Machine-learning estimates, not calculations

Within ML-predicted r2SCAN+rVV10, Sr-terminated orthorhombic perovskite-structured SrZrO₃(101) covered by Re(0001) (remark: this method failed a lab check: a work of adhesion's change between two substrates) is found to have a work of separation of 1.05 J m-2. Within ML-predicted r2SCAN+rVV10, a PrCd(111)/AlF₃(0001) junction (remark: this method failed a lab check: work of separation) is found to have a work of separation of 1.44 J m-2. Within ML-predicted r2SCAN+rVV10, an Al(111)/Pd₃Sn(111) junction is found to have a work of separation of 3.29 J m-2. Within ML-predicted r2SCAN+rVV10, a FePd(001)/MoN(101̄0) junction is found to have a work of separation of 4.62 J m-2. a Mo₂C(010)/Cu₃Ge(100) junction was studied in ML-predicted r2SCAN+rVV10, where its work of separation equals 3.54 J m-2. a BiNbO₄(010)/CuInSe₂(103) junction was studied in ML-predicted r2SCAN+rVV10, where its work of separation equals 0.49 J m-2. Fm-3m ZrB12(100) on Fm-3m ZrN(100) was studied in ML-predicted r2SCAN+rVV10, where its work of separation equals 2.75 J m-2. a FeAl₆(100)/NiB(110) junction was studied in ML-predicted r2SCAN+rVV10, where its work of separation equals 3.24 J m-2.